Neural-network predictions for known or invented materials:

ML-r²SCAN run on MgAsPtIn (space group F-43m, no. 216) finished: interband ε2 (1 eV) = 22.7
ML-r²SCAN run on Tb5Ir4Ge10 (space group P4/mbm) finished: interband ε2 (1 eV) = 25.5
ML-r²SCAN run on Nd3Mn4Si2Ge4Pt3 (space group Amm2, no. 38) finished: interband ε2 (1 eV) = 27.3
ML-r²SCAN run on Y8C3N2 (space group C2/m, no. 12) finished: interband ε2 (1 eV) = 10.4
ML-r²SCAN run on MoAlTi (space group Cmcm) finished: interband ε2 (1 eV) = 34.3
ML-r²SCAN run on Mg8Al3 (space group P-1) finished: interband ε2 (1 eV) = 65
ML-r²SCAN run on Sc3GaC (space group Cmcm) finished: interband ε2 (1 eV) = 19.2
ML-r²SCAN run on TiGaSb (space group I4/mmm, no. 139) finished: interband ε2 (1 eV) = 27.3